ML-r2SCAN meta-GGA gives WReIrB6 [#40] a reflectance (550 nm) of 45.4 %.
ML-HSE06 hybrid DFT gives nickel(II) stannate (NiSnO3) [#62] a reflectance below the gap of 0.124.
ML-r2SCAN meta-GGA gives Mg7MnFe22P7 [#225] a permittivity at 633 nm (ε1) of -0.7.
ML-r2SCAN meta-GGA predicts that Zr5VIn3 [#193] has a resistivity times mean free path along worst axis of 48.2 ×10⁻¹⁶ Ω m².